Q: What does ML-r2SCAN give for AgCa2Si2 [P4/mbm]?
A: The enthalpy of formation is -0.5 eV per atom.

Q: What does ML-r2SCAN+rVV10 give for a 1T-TaSe2 contact to 1L ZrSe2?
A: The rigid work of separation is 0.3 J/m2.

Task: estimate the ML-r2SCAN+rVV10 result for BiF8Ga [C2/m].
Answer: shear modulus 20 GPa

Task: estimate the ML-r2SCAN result for the (10-2) surface of Sr2Ca3Si4 [P21/c].
Answer: surface energy per unit area 0.8 J/m2